Properties predicted by machine learning for real and hypothetical materials (not calculations):

Formula; Functional; Remark; Static dielectric constant
amorphous Si0.59Al0.41O1.396N0.266; ML-r²SCAN; a learned potential made the glass; 6.22
amorphous Zr13Sb7Te70Se10; ML-r²SCAN; a learned potential made the glass; 31.4
amorphous 67.7HfO2·29.7TiO2·2.6Al2O3; ML-r²SCAN; a learned potential made the glass; 21.0
amorphous Ta0.89P0.11O1.148N0.902; ML-r²SCAN; a learned potential made the glass; 22.3
amorphous 31P2O5·24Ga2O3·45ZnO; ML-r²SCAN; a learned potential made the glass; 7.6
amorphous Nb34As47H19 (2.415 g/cc); ML-r²SCAN; a learned potential made the glass; 18.1
amorphous In90Si10 oxide; ML-r²SCAN; a learned potential made the glass; 15.0
amorphous 60.2TiO2·23.7SiO2·7.5Al2O3·8.6SnO2; ML-r²SCAN; a learned potential made the glass; 15.0
amorphous La0.51Mg0.49O0.75N0.337; ML-r²SCAN; a learned potential made the glass; 22.5
amorphous Al24Sb16Se60; ML-r²SCAN; a learned potential made the glass; 15.1
amorphous 79La2O3·21B2O3; ML-r²SCAN; a learned potential made the glass; 22.9
amorphous Cr29Nb7Si58N6 (2.080 g/cc); ML-r²SCAN; a learned potential made the glass; 17.4
amorphous W48Ta36Zn8Cu8 oxide; ML-r²SCAN; a learned potential made the glass; 13.5
amorphous 34.2Ta2O5·65.8CaO; ML-r²SCAN; a learned potential made the glass; 15.3
amorphous 41.7SiO2·39.3CaO·19Al2O3; ML-r²SCAN; a learned potential made the glass; 8.1
amorphous 62.2ZrO2·15.9Al2O3·15.9TeO2·6.1Nb2O5; ML-r²SCAN; a learned potential made the glass; 18.5
amorphous As42Te26Se24Si8; ML-r²SCAN; a learned potential made the glass; 14.2
amorphous Ta49Hf37La14 oxide; ML-r²SCAN; a learned potential made the glass; 19.4
amorphous Ge24Te24Se52; ML-r²SCAN; a learned potential made the glass; 11.4
amorphous Cr44O56 at 2.072 g/cm³; ML-r²SCAN; a learned potential made the glass; 13.2
amorphous Si0.68Al0.26B0.06O1.141N0.466; ML-r²SCAN; a learned potential made the glass; 6.02
amorphous 80.2SiO2·12In2O3·7.8Ga2O3; ML-r²SCAN; a learned potential made the glass; 6.23
amorphous 66.7Ta2O5·15HfO2·13.3SiO2·5TiO2; ML-r²SCAN; a learned potential made the glass; 16.9
amorphous Te65Fe25Zr10 oxide; ML-r²SCAN; a learned potential made the glass; 19.2